Calculated results with some random noise added

Compound; Symmetry; System; Theory; Result
monoclinic HfO2; P2_1/c; defect pair of a lanthanum substitutional on hafnium and copper at an interstitial site; approximate HSE06; transition level ε(1+/0) measured from the VBM 2.92 eV
GaN; -; defect pair of an arsenic substitutional on nitrogen and a silicon substitutional on gallium; approximate HSE06; association energy (As_N^0 + Si_Ga^1+ → (As_N–Si_Ga)^1+, isolated defects minus complex) -0.4 eV